Machine-learning estimates, not calculations

SiC in P63mc, nitrogen migration by the interstitial mechanism, 4H, charge +3 by ML-predicted r2SCAN => migration barrier 1.74 eV
GaSb in F-43m, P atom at an interstitial site [0], zinc-blende by ML-HSE06 => hopping barrier for long-range diffusion 0.56 eV
ZnO in P63mc, Bi interstitial, q = +1, wurtzite by surrogate HSE06 => migration energy 0.93 eV
Ge in Fd-3m, diffusing Fe interstitials [+2], diamond-cubic by ML-estimated r2SCAN => long-range migration barrier 0.4 eV